Approximate values from a learned model for possibly hypothetical materials.

ML-r2SCAN+rVV10 run on amorphous Ca24.8Zr14.3Bi2.9O57.9 (remark: a learned potential made the glass) finished: elastic modulus = 87 GPa
ML-r2SCAN+rVV10 run on amorphous Zr51Pd49 oxide (remark: a learned potential made the glass) finished: elastic modulus = 103 GPa
ML-r2SCAN+rVV10 run on amorphous Zr30Hf29W22Al19 oxide (remark: a learned potential made the glass) finished: elastic modulus = 102 GPa
ML-r2SCAN+rVV10 run on amorphous In32Al4.5Hf4.5O49.6N9.4 (remark: a learned potential made the glass) finished: elastic modulus = 115 GPa
ML-r2SCAN+rVV10 run on amorphous Sn17.4Ga9.2Zn6.3Si4.1O63 (remark: a learned potential made the glass) finished: elastic modulus = 115 GPa
ML-r2SCAN+rVV10 run on amorphous Sn64Lu27Cu9 oxide (remark: a learned potential made the glass) finished: elastic modulus = 121 GPa
ML-r2SCAN+rVV10 run on amorphous SiCN:H (29 at.% Si, 59 at.% C, 7 at.% N and 5 at.% H, density 2.289 g/cm³) (remark: a learned potential made the glass) finished: elastic modulus = 176 GPa
ML-r2SCAN+rVV10 run on amorphous Sn60Si27Ge13 oxide (remark: a learned potential made the glass) finished: elastic modulus = 90 GPa
ML-r2SCAN+rVV10 run on amorphous Si43Mg33Zr24 oxide (remark: a learned potential made the glass) finished: elastic modulus = 101 GPa
ML-r2SCAN run on amorphous FeCoP (atomic ratio Fe:Co:P = 60:32:8) (remark: a learned potential made the glass; the modulus is about 15% above a fully relaxed glass's) finished: elastic modulus = 153 GPa
ML-r2SCAN+rVV10 run on amorphous Si30Se70 (remark: a learned potential made the glass) finished: elastic modulus = 12.0 GPa
ML-r2SCAN run on amorphous Zr61Ta11Si13Cu15 (remark: a learned potential made the glass; the modulus is about 15% above a fully relaxed glass's) finished: elastic modulus = 93 GPa
ML-r2SCAN run on amorphous Ni51P19B30 (remark: a learned potential made the glass; the modulus is about 15% above a fully relaxed glass's) finished: elastic modulus = 150 GPa
ML-r2SCAN+rVV10 run on amorphous GaSiOH (atomic ratio Ga:Si:O:H = 11:65:8:16, density 2.380 g/cm³) (remark: a learned potential made the glass) finished: elastic modulus = 105 GPa
ML-r2SCAN+rVV10 run on amorphous In28.4Bi11.6O60 (remark: a learned potential made the glass) finished: elastic modulus = 76 GPa
ML-r2SCAN+rVV10 run on amorphous GeTeS (atomic ratio Ge:Te:S = 42:45:13) (remark: a learned potential made the glass) finished: elastic modulus = 25.9 GPa